compound  space group  theory  incompressibility K [GPa]
Zr3Ti8Sn4C4O4  P-3m1  ML-r²SCAN  143
Na2Cd3(P2O7)2  P-1  ML-r²SCAN  72
Ca3SnZn4  P4/mmm  ML-r²SCAN  44
Li14Mg7Cu2O15  Cm  ML-r2SCAN+rVV10  105
HfRu6P4  P-6m2  ML-r²SCAN  261
Sc4GeSe4  I4/m  ML-r²SCAN  61
Hf2Ti2Fe9SnIr2  P4/mmm  ML-r²SCAN  160
SrRu4P4  P4/mmm  ML-r²SCAN  102
Y2Ga  Pnma  ML-r²SCAN  57
Sb4H4CoCl2O6V2  C2/c  ML-r2SCAN+rVV10  37
LaMg4Ag5  P4/mmm  ML-r²SCAN  65
Si2SeO7  P4132  ML-r2SCAN+rVV10  72
Hf4Ga9Si5  P63/mmc  ML-r²SCAN  112
Ta4Nb4IrRu3O28  P4/nmm  ML-r²SCAN  209
TiVB3  Cmcm  ML-r²SCAN  272
CaNiPt  C2/m  ML-r²SCAN  112
GaZr4Se8  F-43m  ML-r2SCAN+rVV10  56
MoMnIr2  P4/mmm  ML-r²SCAN  266
Al3Zn2NiRu2  Ibca  ML-r²SCAN  170
BaGaPO  P63mc  ML-r²SCAN  64
Y2AlRh3  Cmmm  ML-r²SCAN  135
Ca2Ru  C2/m  ML-r2SCAN+rVV10  31
CaTe3Sb6  Cmc21  ML-r2SCAN+rVV10  27
In3RhS6  C2/m  ML-r²SCAN  52